Estimates, from a fitted model

Actually the ML-estimated band gap of the lanthanum phosphide LaP3 is 0.74 eV.
Actually the ML-estimated band gap of Sb2Pb0.97Ge0.03O6 is 3.57 eV.
Actually the ML-estimated band gap of BN0.97S0.03 is 5.43 eV.
Actually the ML-estimated band gap of the potassium silver bismuth chloride K2AgBiCl6 is 2.46 eV.
Actually the ML-estimated band gap of Ba2HIO5W is 3.86 eV.
Actually the ML-estimated band gap of the cesium chromium selenide CsCrSe2 is 0.80 eV.
Actually the ML-estimated band gap of the cobalt lead fluoride CoPbF4 [No. 129] is 4.74 eV.
Actually the ML-estimated band gap of FNOS is 3.85 eV.
Actually the ML-estimated band gap of Ba2Ni0.9Mg0.1WO6 is 3.02 eV.
Actually the ML-estimated band gap of the cesium rubidium bromide Cs0.25Rb0.75Br is 7.00 eV.
Actually the ML-estimated band gap of the iron tin phosphide FeSn4P4 is 0.37 eV.
Actually the ML-estimated band gap of GePtS is 1.11 eV.
Actually the ML-estimated band gap of La0.9Yb0.1NiBrO2 [No. 11] is 3.00 eV.
Actually the ML-estimated band gap of Rb0.06Cs0.94LaGeS4 is 3.96 eV.
Actually the ML-estimated band gap of InAs0.96P0.04 is 0.23 eV.
Actually the ML-estimated band gap of Sn0.99Ge0.01Te [No. 225] is 0.24 eV.